Estimates, from a fitted model

ML-estimated static dielectric constant:
Fe2W3O8: 15
Ba1.9Sr0.1DyNbCe0.018O6.04: 41
Zn0.99Cd0.01Cl2 [R-3m]: 6.4
Ba₂Sr₃Nb₄O₁₅: 56
barium holmium niobate: 39
TiAlPO₆: 10
NdAg3F6: 10
K₀.₉₉Cd₀.₆₇Cu₀.₃₃O₂: 10
Sr₀.₀₂Ba₁.₉₈YNbCe₀.₀₁₆O₆.₀₃₂: 43
CsYTi₃Nb₂O₁₃: 53
Na4AlSb2AsO11: 9
MgTiMnO₄: 14
BaCa(CrO4)2: 9
Sr₆Te₃MoSO₁₈: 11
Sr₂Mg₇F₁₈: 6.4
Dy₂Mn₃Ga₆Pb₃O₂₁: 26
K2ZnTi2O6: 13
cerium(III) oxyfluoride: 13
Sc₃Cu₉(OH)₁₉Cl₈: 7.2
NaVZnO4: 8
Ce₂MnNiO₆: 21
Pb₀.₅₂₅Sr₀.₄₇₅Zr₀.₂₇Ti₀.₇₃O₃: 330
NaPSO₆: 5.9
RbFe₂F₇: 7.7
Li₄VPO₆: 8
Co₀.₉₂H₆LiNi₀.₀₈O₇: 6.1
CaSi₂(TlO₄)₂: 11
Na₃In₃As₄: 18
Ge₃Bi₂Te₉: 56
Ba5Sb2Nb2O15: 24
Ca₄Ti₃O₁₀: 170
CsNa₆Al₂F₁₃: 6.7